Learned estimates of DFT results for known or invented materials (not simulated directly)

TiGa2Sr3O8 in #143 by ML-r²SCAN => estimated V(dE_g/dV) -1.53 eV